Machine-learning estimates, not calculations

formula; functional; remark; work of separation [J/m²]
hexagonal NdGa2(0001)/orthorhombic BiF3(101) stack; surrogate r2SCAN+rVV10; this method failed a lab check: work of separation; 3.7